Neural-network predictions for materials that may not exist (not simulated directly):

We ran ML-r2SCAN meta-GGA on F7NiPdSc (P21/c) and found that its largest atomic moment is 1.7 μB. When GdIn2O4 (P21/m) is calculated with ML-r2SCAN meta-GGA, the largest atomic moment is 7 μB. We ran ML-r2SCAN meta-GGA on Mn4Ni4SiW2 (I4/mmm) and found that its largest atomic moment is 3.4 μB. When CrNY3 (C2/m) is calculated with ML-r2SCAN meta-GGA, the largest atomic moment is 3.3 μB. When Pa2Te2V (I4/mmm) is calculated with ML-r2SCAN+rVV10, the largest atomic moment is 1.7 μB. We ran ML-HSE06 hybrid DFT on FeO3Zn2 (Cmc21) and found that its largest atomic moment is 3.5 μB. When Cd3Cu8Se8Si4Te8V (C2) is calculated with ML-r2SCAN+rVV10, the largest atomic moment is 2.1 μB. When CrRhV4 (Cmmm) is calculated with ML-r2SCAN meta-GGA, the largest atomic moment is 1.2 μB. We ran ML-r2SCAN meta-GGA on MgMnNi2Ti2 (Cmcm) and found that its largest atomic moment is 3.1 μB. When BaMoO4 (P21/c) is calculated with ML-r2SCAN meta-GGA, the largest atomic moment is 0.6 μB. We ran ML-r2SCAN meta-GGA on Co2Ni3 (P4132) and found that its largest atomic moment is 2.0 μB. When BaHf2MnSe6 (Fdd2) is calculated with ML-r2SCAN meta-GGA, the largest atomic moment is 4 μB. When ScTi3InFe3O12 (P-1) is calculated with ML-r2SCAN meta-GGA, the largest atomic moment is 3.4 μB. We ran ML-r2SCAN meta-GGA on Ca2O5Os (C2/c) and found that its largest atomic moment is 0.8 μB. When As2MnO8Zn2 (P-1) is calculated with ML-r2SCAN+U, the largest atomic moment is 4 μB. We ran ML-r2SCAN meta-GGA on KMn5Ge3 (P4/nmm) and found that its largest atomic moment is 4 μB.